Rough figures, taken from calculations and perturbed at random

[approximate HSE06] zinc selenide (ZnSe), V_Se-V_Se pair: E_CBM - E(2+/4+) = 2.83 eV